These calculated values have been blurred a little, so none is exact

ferroelectric orthorhombic hafnium oxide, V_O-Sr_Hf complex / approximate DFT-HSE06 (remark: the host may rearrange around Sr_Hf–v_O(+2)) / (+2/0) defect level above the top of the valence band: 0.27 eV
zircon-type hafnium silicate, As_i migration, q = -1 / approximate DFT-HSE06 / Em along [0 0 1]: 0.85 eV
wurtzite gallium nitride in P63mc, F_i-Sn_Ga complex / approximate DFT-HSE06 (remark: F_i can rearrange into a lower defect) / Eb (Sn_Ga[+1] + F_i[0] → (Sn_Ga–F_i)[+1], energy cost of separating the pair): 0.47 eV
low quartz (silica), Zr_Si-Zr_Si complex / approximate DFT-HSE06 / Eb (EF = Ev + Eg/2, energy cost of separating the pair): -0.04 eV
ordered ferroelectric HZO, Cu_i migration, q = +2, unpaired electrons: 1 / approximate DFT-HSE06 / Em along [1 0 0]: 2.39 eV
4H-silicon carbide, V_Si-Mg_Si complex / approximate DFT-HSE06 (remark: Mg_Si–v_Si(0) can rearrange into a lower defect; Mg_Si–v_Si(-1) can rearrange into a lower defect; the host may rearrange around Mg_Si–v_Si(-1); Mg_Si–v_Si can rearrange into a lower defect) / (0/-1) defect level above the top of the valence band: 1.66 eV
zircon (ZrSiO4), N_O-N_O complex / approximate DFT-HSE06 / Eb (N_O[-1] + N_O[-1] → (N_O–N_O)[-2], energy cost of separating the pair): -0.34 eV
baddeleyite (zirconia), V_O-Ga_Zr complex / approximate DFT-HSE06 / (-2/-3) defect level above the top of the valence band: 5.15 eV